Estimated by a model fitted to DFT

Formula	Case	Theory	Result
polar orthorhombic HfO2	complex of an As atom occupying a Hf site and a Ti atom occupying a Hf site	ML-HSE06	energy released by the reaction As_Hf(-3) + Ti_Hf(-1) → As_Hf–Ti_Hf(-4) -0.04 eV
α-Al2O3	complex of the Sb-on-Al substitution and Fe occupying one Al site at nearest-neighbour separation	ML-HSE06	equilibrium binding energy at the valence band's top -1.33 eV